Task: estimate the ML-r²SCAN result for La5SrZn6 in Cmmm, orthorhombic.
Answer: CIELAB lightness L* 83.4

Q: What does ML-r²SCAN give for I4PdPt in P4/mmm, tetragonal?
A: The CIELAB lightness L* is 67.2.